Calculated results with some random noise added

bixbyite In2O3 (Ia-3), V_O–V_In complex | approximate HSE06 hybrid DFT | binding energy (positive if they attract) (between neutral defects): 2.92 eV
wurtzite GaN (P63mc), Be on Ga's site next to Ca on Ga's site | approximate HSE06 hybrid DFT | binding energy (positive if they attract) (Be_Ga(-1) + Ca_Ga(-1) → Be_Ga–Ca_Ga(-2)): -0.47 eV
zinc blende Si0.5Ge0.5, H_i–F_i complex, an ordered alloy | approximate HSE06 hybrid DFT (remark: F_i can rearrange into a lower defect) | binding energy (positive if they attract) (F_i(-1) + H_i(+1) → F_i–H_i(0)): 1.17 eV
diamond-cubic Ge (Fd-3m), C on Ge's site next to C on Ge's site | approximate HSE06 hybrid DFT | binding energy (positive if they attract) (C_Ge(0) + C_Ge(0) + e⁻ → C_Ge–C_Ge(-1)): -0.88 eV